ML estimates for real and hypothetical materials.

Calculations on ScRh deposited on 3C-SiC(001) with ML-r2SCAN yield an interfacial energy of 1.3 J m⁻². Calculations on TaNi3 on ZnSe(110) with ML-r2SCAN yield an interfacial energy of 1.4 J m⁻². Calculations on Ti₃AlC₂ deposited on GaP(001) with ML-r2SCAN yield an interfacial energy of -1.0 J m⁻². Calculations on CaMg₂ deposited on Si(001), with Y segregated at the interface with ML-r2SCAN yield an interfacial energy of -0.1 J m⁻². With ML-r2SCAN, we obtain for SnP₃ deposited on Si(111) an interfacial energy of 0.4 J m⁻². With ML-r2SCAN, we obtain for YCu2 on O-terminated diamond(110) an interfacial energy of -1.9 J m⁻². With ML-r2SCAN, we obtain for Au2Bi on SiGe(001) an interfacial energy of 0.4 J m⁻². Calculations on Sr5Ge3 on H-terminated diamond(111) with ML-r2SCAN yield an interfacial energy of -0.4 J m⁻². Calculations on Pt₇Cu deposited on 3C-SiC(001) with ML-r2SCAN yield an interfacial energy of -0.2 J m⁻². Calculations on ZrIr2 on ZnSe(001) with ML-r2SCAN yield an interfacial energy of 0.7 J m⁻². Calculations on Mo deposited on InP(001) with ML-r2SCAN yield an interfacial energy of 0.7 J m⁻². With ML-r2SCAN, we obtain for Rh on SiGe(001) an interfacial energy of -3.2 J m⁻². With ML-r2SCAN, we obtain for V₂AlC deposited on Si(001), with Te segregated at the interface an interfacial energy of 0.9 J m⁻². With ML-r2SCAN, we obtain for ScIn₃ deposited on ZnS(001) an interfacial energy of -0.2 J m⁻². Calculations on HfW2 on F-terminated diamond(110) with ML-r2SCAN yield an interfacial energy of -2.8 J m⁻². Calculations on LaPt5 on GaSb(110) with ML-r2SCAN yield an interfacial energy of 0.1 J m⁻².